According to ML-r²SCAN+rVV10, Co (0001) in contact with CdF2 (110) (fluorite structure) (remark: this method failed a lab check) has a work of separation of 1.23 J m⁻².